Surrogate-model predictions

Fm-3m Al(111) on Pnnm PtGe2(110) by ML-predicted r2SCAN+rVV10 => work of separation 1.52 J/m²
Fm3̄m Pd (100)/Fm3̄m SrF₂ (110) interface by ML-predicted r2SCAN+rVV10 (remark: this method failed a lab check: work of separation) => work of separation 0.65 J/m²
Pm3̄m FeNi₃ (110)/P6₃/mcm Hf₅Ge₃ (101̄0) interface by ML-predicted r2SCAN+rVV10 => work of separation 4.14 J/m²
Pnma Co₂Si (001)/I4/mmm In (110) interface by ML-predicted r2SCAN+rVV10 => work of separation 2.27 J/m²
Pnma ZrGe (110)/P6₃/mmc La (0001) interface by ML-predicted r2SCAN+rVV10 => work of separation 2.25 J/m²
Fm3̄m PtSn₂ (111)/Fm3̄m Ag (111) interface by ML-predicted r2SCAN+rVV10 => work of separation 1.46 J/m²
P6/mmm YB2(10-10) on R-3m LiPb(11-20) by ML-predicted r2SCAN+rVV10 => work of separation 2.19 J/m²
Re(0001) on B-ended ZrB2(0001) (aluminium diboride structure) by ML-predicted r2SCAN+rVV10 (remark: this method has passed no lab check, and failed one on pairs that react) => work of separation 5.89 J/m²
P6/mmm NbB2(10-11) on P63/mmc Ti2AlN(0001) by ML-predicted r2SCAN+rVV10 => work of separation 4.69 J/m²
P6/mmm TiB2(0001) on Fm-3m InTe(100) by ML-predicted r2SCAN+rVV10 => work of separation 2.92 J/m²
Fm3̄m Li₂S (111)/Fm3̄m HfO₂ (111) interface by ML-predicted r2SCAN+rVV10 => work of separation 0.45 J/m²
R-3m PtTe(0001) on P4/mmm Sr2Nb5O9(001) by ML-predicted r2SCAN+rVV10 => work of separation 1.1 J/m²
P6₃/mmc Zr (0001)/Fm3̄m Co₂MnGa (110) interface by ML-predicted r2SCAN+rVV10 => work of separation 4.26 J/m²
Im3̄m W (110)/Fm3̄m Co₂FeAl (111) interface by ML-predicted r2SCAN+rVV10 => work of separation 5.15 J/m²
I4̄ Ti₃Ge (110)/Fd3̄m HfMo₂ (110) interface by ML-predicted r2SCAN+rVV10 => work of separation 3.98 J/m²
P6₄22 TaSi₂ (0001)/I4mm Pb₂ZrTiO₆ (110) [perovskite (100)] interface by ML-predicted r2SCAN+rVV10 (remark: this method failed a lab check: work of separation) => work of separation 1.77 J/m²
C2/m TiO (001)/I4/mmm Y₂BiO₂ (103) interface by ML-predicted r2SCAN+rVV10 => work of separation 1.73 J/m²
Pm-3m Ti3AlN(111) on Fm-3m Ni(100) by ML-predicted r2SCAN+rVV10 => work of separation 5.12 J/m²
I4/mmm Pt2Si(112) on P63mc MoN(10-10) by ML-predicted r2SCAN+rVV10 => work of separation 2.66 J/m²
Ibam Ba₂ZnAs₂ (010)/P4̄2₁m BaS₃ (001) interface by ML-predicted r2SCAN+rVV10 => work of separation 0.94 J/m²
Ta-terminated ε-Fe2N-type Ta₂N (0001)–Al (001) interface by ML-predicted r2SCAN+rVV10 (remark: this method has passed no lab check, and failed one on pairs that react) => work of separation 4.29 J/m²
Pnma YCrO₃ (001)/P6₃/mmc WS₂ (0001) interface by ML-predicted r2SCAN+rVV10 => work of separation 0.45 J/m²
R3̄c NdAlO₃ (0001)/P6₃/mmc InSe (0001) interface by ML-predicted r2SCAN+rVV10 => work of separation 0.36 J/m²
Im3̄m Cs (100)/Fm3̄m CoO (100) interface by ML-predicted r2SCAN+rVV10 (remark: this method failed a lab check: work of separation) => work of separation 0.4 J/m²